| Compound | Theory | Interface energy [J/m²] |
|---|---|---|
| YTe–In2AsP (110) interface | ML-r2SCAN | -0.3 |
| LaRu2–BeTe (001) interface | ML-r2SCAN | -1.0 |